These calculated values have been blurred a little, so none is exact

{"formula": "beta-Ga2O3", "sg": "C2/m", "case": "Ge on Ga's site next to interstitial O", "xc": "approximate DFT-HSE06", "(-/+) charge transition level above the VBM [eV]": 3.19}
{"formula": "silicon dioxide", "sg": "P3₂21", "case": "interstitial boron diffusion, α-quartz, charge state -1", "xc": "approximate DFT-r2SCAN", "remark": "The r2SCAN search in the smaller supercell gave a path whose top lies 0.4 eV above this path's highest saddle in that same cell", "migration barrier for 3D diffusion [eV]": 2.64}
{"formula": "HfZrO4", "sg": "Pc", "case": "Ta on Hf's site next to a vacancy of O, an ordered alloy", "xc": "approximate DFT-HSE06", "(-/0) charge transition level above the VBM [eV]": 4.44}
{"formula": "rock-salt magnesia", "case": "titanium replacing magnesium next to an oxygen vacancy", "xc": "approximate DFT-HSE06", "pairing energy (positive if bound) for Ti_Mg (q = +1) + V_O (q = 0) -> (Ti_Mg–V_O) (q = +1) [eV]": 0.47}
{"formula": "hexagonal lanthanum(III) oxide", "case": "hafnium replacing lanthanum next to zirconium replacing lanthanum", "xc": "approximate DFT-HSE06", "pairing energy (positive if bound) for Fermi level in the middle of the gap [eV]": 0.07}
{"formula": "m-hafnium dioxide", "case": "barium replacing hafnium next to magnesium replacing hafnium", "xc": "approximate DFT-HSE06", "remark": "the host may rearrange around Ba_Hf–Mg_Hf(-2)", "(4-/2-) charge transition level above the VBM [eV]": 2.28}
{"formula": "ZrSiO4", "sg": "I41/amd", "case": "La on Zr's site next to a vacancy of O", "xc": "approximate DFT-HSE06", "pairing energy (positive if bound) for La_Zr (q = -1) + V_O (q = -1) -> (La_Zr–V_O) (q = -2) [eV]": -0.38}
{"formula": "zinc-blende SiGe", "sg": "F-43m", "case": "P on Ge's site next to a vacancy of Si, an ordered alloy", "xc": "approximate DFT-HSE06", "pairing energy (positive if bound) for P_Ge (q = +1) + V_Si (q = -3) -> (P_Ge–V_Si) (q = -2) [eV]": 2.32}
{"formula": "cubic yttrium(III) oxide", "case": "calcium replacing yttrium next to an yttrium vacancy", "xc": "approximate DFT-HSE06", "remark": "Ca_Y–v_Y(-4) may not be converged", "pairing energy (positive if bound) for Ca_Y (q = -1) + V_Y (q = -3) -> (Ca_Y–V_Y) (q = -4) [eV]": -1.17}
{"formula": "4H-silicon carbide", "case": "arsenic replacing silicon next to chlorine replacing carbon", "xc": "approximate DFT-HSE06", "(+/2+) charge transition level above the VBM [eV]": 2.69}
{"formula": "α-Al2O3", "sg": "R-3c", "case": "La on Al's site next to a vacancy of O", "xc": "approximate DFT-HSE06", "remark": "a lower state of La_Al–v_O(+3) may be missing", "(2+/3+) charge transition level above the VBM [eV]": 0.24}
{"formula": "calcium fluoride", "sg": "Fm3̄m", "case": "yttrium replacing calcium next to a fluorine vacancy", "xc": "approximate DFT-HSE06", "remark": "at or just beyond a band edge in HSE06", "(2-/-) charge transition level above the VBM [eV]": 9.47}
{"formula": "zircon-type hafnium orthosilicate", "case": "oxygen divacancy", "xc": "approximate DFT-HSE06", "pairing energy (positive if bound) for V_O (q = +2) + V_O (q = +2) -> (V_O–V_O) (q = +4) [eV]": 0.9}
{"formula": "zinc-blende gallium antimonide", "case": "antimony vacancy next to the hydrogen interstitial", "xc": "approximate DFT-HSE06", "remark": "v_Sb–H_i can rearrange into a lower defect; v_Sb can rearrange into a lower defect", "pairing energy (positive if bound) for neutral defects [eV]": 2}
{"formula": "lanthanum aluminum oxide", "sg": "R3̄c", "case": "interstitial ruthenium diffusion, rhombohedral, charge state +1, unpaired electrons: 1", "xc": "approximate DFT-r2SCAN", "migration barrier for 3D diffusion [eV]": 2.48}
{"formula": "monoclinic zirconium oxide", "case": "lanthanum replacing zirconium next to yttrium replacing zirconium", "xc": "approximate DFT-HSE06", "pairing energy (positive if bound) for neutral defects [eV]": 0.79}
{"formula": "sinoite (disilicon dinitride oxide)", "case": "oxygen on the nitrogen site next to oxygen on the nitrogen site", "xc": "approximate DFT-HSE06", "remark": "the host may rearrange around O_N–O_N(0); the host may rearrange around O_N–O_N(-1)", "(-/0) charge transition level above the VBM [eV]": 5.42}
{"formula": "IGZO", "sg": "P2/m", "case": "lithium replacing zinc next to lithium replacing zinc, modeled as an ordered alloy", "xc": "approximate DFT-HSE06", "remark": "the host may rearrange around Li_Zn–Li_Zn(+1); a lower state of Li_Zn–Li_Zn(+1) may be missing; the host may rearrange around Li_Zn–Li_Zn(0)", "(0/+) charge transition level above the VBM [eV]": 0.52}
{"formula": "In2O3", "sg": "Ia-3", "case": "Mg migration by the vacancy mechanism, bixbyite, on In's site, paired with a vacancy of In, charge -4", "xc": "approximate DFT-r2SCAN", "remark": "The guest and the vacancy have formal charges of one sign, so they may repel, and be kept together only by the definition", "migration barrier for 3D diffusion [eV]": 2.08}
{"formula": "zinc-blende GaP", "sg": "F-43m", "case": "Cd on Ga's site next to Mg on Ga's site", "xc": "approximate DFT-HSE06", "(2-/-) charge transition level above the VBM [eV]": 0.11}
{"formula": "gallium(III) arsenide", "sg": "F4̄3m", "case": "interstitial nickel diffusion, zinc-blende, charge state 0", "xc": "approximate DFT-r2SCAN", "migration barrier for 3D diffusion [eV]": 0.2}
{"formula": "wurtzite aluminum nitride", "case": "scandium replacing aluminum next to interstitial nitrogen", "xc": "approximate DFT-HSE06", "(+/2+) charge transition level above the VBM [eV]": 0.36}
{"formula": "alpha-beryllia", "case": "fluorine replacing oxygen next to fluorine replacing oxygen", "xc": "approximate DFT-HSE06", "remark": "F_O–F_O(-3) may not be converged", "(3-/2-) charge transition level below the CBM [eV]": 0.7}
{"formula": "ZB indium(III) phosphide", "case": "cadmium replacing indium next to selenium replacing phosphorus", "xc": "approximate DFT-HSE06", "pairing energy (positive if bound) for neutral defects [eV]": 2.29}
{"formula": "germanium", "sg": "Fd3̄m", "case": "interstitial argon diffusion, diamond-cubic, charge state 0", "xc": "approximate DFT-r2SCAN", "migration barrier for 3D diffusion [eV]": 1.18}
{"formula": "2H-tungsten diselenide", "case": "niobium replacing tungsten next to a tungsten vacancy", "xc": "approximate DFT-HSE06", "(-/0) charge transition level above the VBM [eV]": 0.84}
{"formula": "2H-tungsten disulphide", "case": "chlorine replacing sulfur next to the hydrogen interstitial", "xc": "approximate DFT-HSE06", "pairing energy (positive if bound) for Fermi level in the middle of the gap [eV]": 0.53}
{"formula": "rutile stannic oxide", "sg": "P4₂/mnm", "case": "zinc replacing tin next to zinc replacing tin", "xc": "approximate DFT-HSE06", "remark": "the host may rearrange around Zn_Sn–Zn_Sn(-1)", "pairing energy (positive if bound) for Fermi level in the middle of the gap [eV]": 0.81}
{"formula": "wurtzite GaN", "sg": "P63mc", "case": "Mg on Ga's site next to interstitial Li", "xc": "approximate DFT-HSE06", "pairing energy (positive if bound) for neutral defects [eV]": 3.33}
{"formula": "tetragonal strontium titanium oxide", "sg": "I4/mcm", "case": "magnesium replacing titanium next to niobium replacing titanium", "xc": "approximate DFT-HSE06", "remark": "sensitive to the host's soft mode; the perfect host can distort, which the reference lacks; the host may rearrange around Mg_Ti–Nb_Ti(+1)", "(-/+) charge transition level below the CBM [eV]": 2.17}
{"formula": "aluminum arsenide", "sg": "F4̄3m", "case": "interstitial palladium diffusion, zinc-blende, charge state 0", "xc": "approximate DFT-r2SCAN", "remark": "The lowest form's or the saddle's largest moves, in the smaller cell and then in HSE06, add up to over 0.8 Å, so HSE06's value is less sure", "migration barrier for 3D diffusion [eV]": 0.43}
{"formula": "yttrium oxyfluoride", "sg": "R3̄m", "case": "interstitial platinum diffusion, rhombohedral, charge state +2", "xc": "approximate DFT-r2SCAN", "remark": "In r2SCAN the search met a form with two or more host atoms on other elements' sites, 2.5 eV under the path's top; The r2SCAN search in 96 sites also met a path whose top is at only about 2.0 eV", "Em in the (0 0 1) plane [eV]": 2.8}